Cu3Er6Hf6NbO29Ta (space group C2/c, no. 15)
functional: ML-r2SCAN
remark: without LO-TO splitting
maximum zone-center phonon frequency (no LO-TO splitting): 815 cm-1